Surrogate-model predictions

We ran ML-estimated r2SCAN+rVV10 on antiperovskite Ti3InN(100) covered by L12 CuAu3(110) and found that its work of separation is 3.12 J/m². We ran ML-estimated r2SCAN+rVV10 on η′-Cu6Sn5(001) covered by cubic HoTl(100) and found that its work of separation is 2.82 J/m². When Pnma PtGe(101) on Cmc21 Ag5SbS4(010) is calculated with ML-estimated r2SCAN+rVV10 (remark: this method failed a lab check: work of separation), the work of separation is 1.34 J/m². We ran ML-estimated r2SCAN+rVV10 on tetragonal CdSnAs2(101) covered by bcc Mo(110) (remark: this method failed a lab check: work of separation) and found that its work of separation is 2.43 J/m².